ML-r2SCAN meta-GGA predicts that Ag₂NiGeTe₄ (I4̄, #82) has a K_0 of 50.0 GPa.
ML-r2SCAN meta-GGA gives LaZrS₂ (R3̄m, #166) a shear modulus of 47.3 GPa.